Output of a DFT surrogate for real and hypothetical materials (not calculations):

With ML-r2SCAN, we obtain for Rh2P on c-BN(110) an interface energy of 3.9 J/m². With ML-r2SCAN, we obtain for c-BN (110) contacted by VSn2 an interface energy of 3.4 J/m². Calculations on AlGaN2 (10-10) contacted by ScNi2Ga with ML-r2SCAN yield an interface energy of 0.3 J/m². With ML-r2SCAN, we obtain for AlGaSb2 (110) contacted by RuAl an interface energy of 0.7 J/m². With ML-r2SCAN, we obtain for PtGe2 on CdTe(001) an interface energy of 0.7 J/m². With ML-r2SCAN, we obtain for GaN (000-1) contacted by PdGa an interface energy of 1.6 J/m². With ML-r2SCAN, we obtain for VCoSi on 3C-SiC(001) an interface energy of 2.6 J/m². With ML-r2SCAN, we obtain for HfAl3 on Cd2SeTe(001) an interface energy of 0.7 J/m².